These calculated values have been blurred a little, so none is exact

Within approximate hybrid DFT (HSE06), Sc on Hf's site next to a vacancy of O in monoclinic HfO2 [P21/c] is found to have a binding energy (positive if they attract) (between neutral defects) of 4.22 eV.
Within approximate hybrid DFT (HSE06), a pair made of Ga-site In and Ga-site Mg (InGa–MgGa) in wurtzite gallium(III) nitride is found to have a binding energy (positive if they attract) (In_Ga(0) + Mg_Ga(-1) → In_Ga–Mg_Ga(-1)) of -0.19 eV.
A pair made of Si-site B and C-site O (BSi–OC) in 4H-carborundum was studied in approximate hybrid DFT (HSE06), where its binding energy (positive if they attract) (B_Si(-1) + O_C(+2) → B_Si–O_C(+1)) equals 2.19 eV.
A pair made of substitutional B and the Fe interstitial (B<sub>Si</sub>–Fe<sub>i</sub>) in diamond cubic elemental silicon was studied in approximate hybrid DFT (HSE06), where its binding energy (positive if they attract) (between neutral defects) equals 1.6 eV.